compound, symmetry, system, method, remark, result
Pm-3m FeCo(110) on R-3 CaSnO3(01-12), -, -, ML-r2SCAN+rVV10, this method failed a lab check, work of separation (WoS) 1.8 J/m2
RuSrGe3, I4mm, -, ML-r²SCAN, -, ρ(300 K) 33 μΩ-cm
Zn3Ni4Si, P4/mmm, -, ML-r²SCAN, -, estimated energy gap 0.0 eV
Be2Ge2SbAs3, C2, -, ML-r²SCAN, -, bulk modulus B 71 GPa
bcc elemental magnesium, -, Ta in dilute solid solution, ML-r²SCAN, -, solution enthalpy referenced to the pure solute element 1.5 eV
Pt3V2, I4/mmm, -, ML-PBEsol, -, bulk modulus B 264 GPa
amorphous Al69Zn14Sn12Ni5 oxide, -, -, ML-r2SCAN+rVV10, a learned potential made the glass, density 4.1 g/cc
crystalline HfTl on amorphous Al2O3, -, -, ML-r²SCAN, a learned potential made the glass, work per unit area to separate the interface without relaxation 2.0 J/m2
Zn2HgTe3, Cmc2_1, Te-site La, ML-HSE06, further charges may be stable, (+/0) defect level above the top of the valence band 0.8 eV
(110) Rh3Ta surface, Pm-3m, -, ML-r²SCAN, -, work function φ 4.2 eV
(100) Os2Mg4O9 surface, C2/c, from the bulk band edges, ML-HSE06, -, IP 5.1 eV
In0.5Al0.3125Ga0.1875As/In0.3125Al0.25Ga0.4375As heterostructure on a (001) Hg0.25Cd0.75S substrate, -, -, ML-HSE06 with spin–orbit coupling, this method failed a lab check, CBO (In0.3125Al0.25Ga0.4375As − In0.5Al0.3125Ga0.1875As) 0.0 eV
Ni2B2O5, P-1, -, ML-r2SCAN+U, -, G 67 GPa
Rh2Pd4Y3Ba4, R3m, -, ML-r²SCAN, -, Drude plasma frequency 2.4 eV
amorphous Al0.41Mg0.31Si0.28O1.485, -, -, an ML model of a learned potential, -, density 2.7 g/cc
Pd4Fe4VO22, P1, -, ML-r2SCAN+U and HSE06, -, ε(0) 15
Ag3Y3TiS8, R-3m, -, ML-r2SCAN+rVV10, -, estimated energy gap 1.1 eV
Sn2SrBa2S7, Cm, -, "ML-r2SCAN+rVV10, without spin-orbit coupling, over all directions", -, conduction-band effective mass 0.5 m₀
Rh (001) on Ti2N (101), -, -, ML-r2SCAN+rVV10, this method failed a lab check, interfacial cleavage energy 4.6 J/m2
two-layer PbSb2S4 slab, -, -, ML-r2SCAN+rVV10, this method failed a lab check, reversible work of separation per unit interface area 0.29 J/m2
CdSi2O5, Pbam, -, ML-r²SCAN, -, bulk modulus B 218 GPa
amorphous SiO2/HfO2 gate stack with 75% Ho–25% Be oxide dipole layer, -, -, ML-r²SCAN, a learned potential made the glass; this method failed a lab check; the HfO2 is largely crystalline, threshold voltage shift -0.28 V
BaCuTe2O7, Ama2, "(010) surface, from the bulk band edges", ML-HSE06, -, IP 6.1 eV
NbSn3, Pm-3m, -, ML-PBEsol with spin–orbit coupling, -, ρ(300 K) 41 μΩ-cm